Estimated by a model fitted to DFT

## Pnma Ni2Si(100) on P6/mmm LaGa2(0001)
ML-estimated r2SCAN+rVV10 results
interfacial work of separation: 3.08 J/m2

## TaB(010) (Cmcm)/Nb$_{2}$GaC(0001) (P6$_{3}$/mmc)
ML-estimated r2SCAN+rVV10 results
interfacial work of separation: 5.95 J/m2

## Pm-3n Nb3Au(100) on Fm-3m NaF(100)
ML-estimated r2SCAN+rVV10 results
remark: this method failed a lab check: work of separation
interfacial work of separation: 0.79 J/m2

## V$_{3}$Si(110) (Pm$\bar{3}$n)/SrO(100) (Fm$\bar{3}$m)
ML-estimated r2SCAN+rVV10 results
remark: this method failed a lab check: work of separation
interfacial work of separation: 1.51 J/m2

## Nb$_{3}$Au(100) (Pm$\bar{3}$n)/Ca$_{3}$VN$_{3}$(100) (Cmcm)
ML-estimated r2SCAN+rVV10 results
remark: this method failed a lab check: work of separation
interfacial work of separation: 1.46 J/m2

## Pnma CoB(001) on R-3m MgAl2Se4(0001)
ML-estimated r2SCAN+rVV10 results
remark: this method failed a lab check: work of separation
interfacial work of separation: 0.53 J/m2

## Ni$_{3}$S$_{2}$(10$\bar{1}$1) (R32)/ScPd$_{3}$(110) (Pm$\bar{3}$m)
ML-estimated r2SCAN+rVV10 results
interfacial work of separation: 2.21 J/m2

## Ta$_{3}$AlC$_{2}$(0001) (P6$_{3}$/mmc)/CoPt(100) (P4/mmm)
ML-estimated r2SCAN+rVV10 results
interfacial work of separation: 5.81 J/m2

## Sn(100) (I4$_{1}$/amd)/Na$_{2}$PtO$_{2}$(001) (Immm)
ML-estimated r2SCAN+rVV10 results
remark: this method failed a lab check: work of separation
interfacial work of separation: 0.46 J/m2

## Pm-3m LaMg(100) on P4/mmm CoPt(100)
ML-estimated r2SCAN+rVV10 results
interfacial work of separation: 4 J/m2

## Rh(110) (Fm$\bar{3}$m)/Y$_{2}$Ge$_{2}$O$_{7}$(001) (P4$_{3}$2$_{1}$2)
ML-estimated r2SCAN+rVV10 results
remark: this method failed a lab check: work of separation
interfacial work of separation: 1.29 J/m2

## NiAl(110) (Pm$\bar{3}$m)/Ta$_{2}$Se$_{3}$(10$\bar{1}$) (P2$_{1}$/m)
ML-estimated r2SCAN+rVV10 results
interfacial work of separation: 0.74 J/m2

## MoSi$_{2}$(001) (I4/mmm)/LaOCl(001) (P4/nmm)
ML-estimated r2SCAN+rVV10 results
remark: this method failed a lab check: work of separation
interfacial work of separation: 0.35 J/m2

## Cmcm MgTi2O5(110) on R-3 MgPdF6(01-12)
ML-estimated r2SCAN+rVV10 results
interfacial work of separation: 0.83 J/m2

## CoAl(110) (Pm$\bar{3}$m)/SnO$_{2}$(100) (P4$_{2}$/mnm)
ML-estimated r2SCAN+rVV10 results
remark: this method failed a lab check: work of separation
interfacial work of separation: 2.55 J/m2

## C-terminated W$_{2}$C(110) covered by Ce(001)
ML-estimated r2SCAN+rVV10 results
remark: this method has passed no lab check, and failed one on pairs that react
interfacial work of separation: 3.99 J/m2

## NbO(100) (Pm$\bar{3}$m)/GaSb(100) (F$\bar{4}$3m)
ML-estimated r2SCAN+rVV10 results
remark: this method failed a lab check: work of separation
interfacial work of separation: 2.51 J/m2

## Os(0001) on Al-ended Ti2AlN(0001) (211 MAX structure)
ML-estimated r2SCAN+rVV10 results
remark: this method has passed no lab check, and failed one on pairs that react
interfacial work of separation: 4.17 J/m2

## Rh(001) on MoSi2(101) (molybdenum disilicide structure)
ML-estimated r2SCAN+rVV10 results
remark: this method has passed no lab check, and failed one on pairs that react
interfacial work of separation: 5.11 J/m2

## Pt(111) (Fm$\bar{3}$m)/Ti$_{3}$AlN(111) (Pm$\bar{3}$m)
ML-estimated r2SCAN+rVV10 results
interfacial work of separation: 5.88 J/m2

## MgBr$_{2}$(0001) (P$\bar{3}$m1)/AlP(100) (F$\bar{4}$3m)
ML-estimated r2SCAN+rVV10 results
interfacial work of separation: 0.2 J/m2

## Pt(110) (Fm$\bar{3}$m)/RuSi(100) (P2$_{1}$3)
ML-estimated r2SCAN+rVV10 results
remark: this method failed a lab check: work of separation
interfacial work of separation: 4.11 J/m2

## AlSb(111)A (F$\bar{4}$3m)/BaO$_{2}$(110) (I4/mmm)
ML-estimated r2SCAN+rVV10 results
interfacial work of separation: 0.88 J/m2

## TaNi$_{2}$(001) (I4/mmm)/ScN(100) (Fm$\bar{3}$m)
ML-estimated r2SCAN+rVV10 results
remark: this method failed a lab check: work of separation
interfacial work of separation: 3.51 J/m2